Output of a DFT surrogate for possibly hypothetical materials:

* MnTiO₄ (#113): ML-HSE06 electronic permittivity 7.07
* K₂Ba₄Ag₄GeTe₁₀ (#2): ML-r2SCAN electronic permittivity by r2SCAN 8.3
* Ba2BiPaO6 (Fm-3m): ML-HSE06 electronic permittivity 4.41
* CuMg14ZnO16 (P4/mmm): ML-HSE06 electronic permittivity 3.19
* CaFeF₅ (#14): ML-r²SCAN+U and HSE06 electronic permittivity 2.19
* calcium selenate (#62): ML-HSE06 electronic permittivity 2.77
* Sn2Hf3S2O12 (P-1): ML-r2SCAN electronic permittivity by r2SCAN 4.00
* C₄H₁₃NO₆P₂Zn (#2): ML-r2SCAN electronic permittivity by r2SCAN 2.47